Surrogate-model predictions

{"compound": "antiferrodistortive SrTiO3", "system": "nearest-neighbour configuration of one Hf atom in place of a host Sr atom and Al occupying one Ti site", "method": "surrogate HSE06", "remark": "shallow levels aren't counted", "transition level below conduction band (+3/+1) [eV]": 3.04}
{"compound": "β-Ga2O3", "system": "He(i) in charge state +2", "method": "surrogate HSE06", "rate-limiting migration barrier [eV]": 0.74}